Estimates from a network trained on simulations for known or invented materials (not simulated directly):

Within ML-r2SCAN, a dilute In solute in Hf (P63/mmc) is found to have a dissolution energy from the elemental solute of -0.57 eV.
A dilute Cr solute in Ag (Fm-3m) was studied in ML-r2SCAN, where its dissolution energy from the elemental solute equals 0.70 eV.